Machine-learning estimates:

## In5Sn6 (No. 12), (131) surface
an ML model of the study of adsorption in HSE06+D4 (starting from r²SCAN+rVV10's structures) results
ΔE_S* (HSE06+D4): -0.54 eV

## LuNbSiN4 (Ama2)
ML-r²SCAN+rVV10 results
formation energy: -1.42 eV/atom

## LaCu3O6 (No. 160), O interstitial (O_i)
ML-HSE06 results
remark: further charges may be stable
donor level (+1/0) above E_v: 0.89 eV

## GaAs1−xPx (x = 0.5)/ZnxMg1−xS (x = 0.875) interface, coherently strained to (001)-oriented GaAs
ML-HSE06 + spin-orbit coupling results
remark: this method failed a lab check
conduction band lineup (Zn0.875Mg0.125S measured from GaAs0.5P0.5): -0.08 eV

## LaSc3Co (No. 221)
ML-r2SCAN results
modulus of rigidity: 26.1 GPa

## Ir (001)/Nb2C (01−12) (anti-CdI2 type) interface
ML-r²SCAN+rVV10 results
remark: this method failed a lab check
ideal work of separation: 5.04 J/m^2

## interface between ScIn3 and AlGaN2 (000-1)
ML-r2SCAN results
γ_int: 0.47 J/m^2

## Ca4SiO2 (No. 99), (110) surface
ML-RPBE results
energy of adsorption of OOH (GGA-RPBE): 1.59 eV

## CaIn2Cl4 (No. 55), (121) surface
ML-r2SCAN results
ionization potential (IP): 5.69 eV

## CdTe (cadmium telluride) (No. 216), Li substituting for Cd (Li_Cd)
ML-r²SCAN+rVV10 with HSE06 band edges results
remark: further charges may be stable
acceptor level (0/−1) above E_v: 0.06 eV

## zircon-type HfSiO4 (110) grown on monoclinic Al2O3 (100)
ML-r²SCAN+rVV10 with HSE06 band edges results
valence band lineup (HfSiO4 measured from Al2O3): -1.51 eV

## Si0.81Al0.19O0.36N1.03 glass
ML-r²SCAN with HSE06's shift results
remark: a learned potential made the glass; this method failed a lab check
estimated optical gap E_opt from Tauc extrapolation: 4.85 eV

## B13H9N3O5 (P21)
ML-r²SCAN+rVV10 results
m_h: 8.1 m₀

## Ga2Ti49O25 (No. 156)
ML-r2SCAN results
modulus of rigidity: 114 GPa

## Ca2Ac3As7Pd3 (C2/m)
ML-HSE06 results
estimated electronic band gap: 0.00 eV

## TlBiS2 (thallium bismuth sulfide) (No. 166), Tl interstitial (Tl_i)
ML-HSE06 results
remark: further charges may be stable
donor level (+1/0) above E_v: 0.80 eV

## Ca3MgCd2Sb2 (No. 44)
ML-r²SCAN, quasi-harmonic to first order results
mean linear thermal expansion coefficient at 300 K from r2SCAN: 18.3 ×10⁻⁶ K⁻¹

## ordered K0.5Li0.5C (No. 59)
ML-r2SCAN results
m_h: 2.48 m₀

## K2HF (No. 166)
ML-r2SCAN results
formation energy: -1.59 eV/atom

## Ge20As18Sb16Te46 glass (at.%)
an ML model of a learned potential results
dens.: 5.48 g/cc

## Ca2P2O7 (C2/m), (131) surface, from the bulk band edges
ML-HSE06 results
ionization potential (IP): 7.91 eV

## LiBa2ReN4 (No. 11)
ML-HSE06 results
electronic contribution to the dielectric constant: 4.84

## Li3PO4 (lithium phosphate) (No. 31), Cr substituting for Li (Cr_Li), growth conditions most conducive to defect formation
ML-r²SCAN with HSE06 band edges results
remark: further charges may be stable
defect formation energy at mid-gap: 2.04 eV

## Be2Ga2TeS4 (P-3m1)
ML-TASK results
estimated electronic band gap: 0.64 eV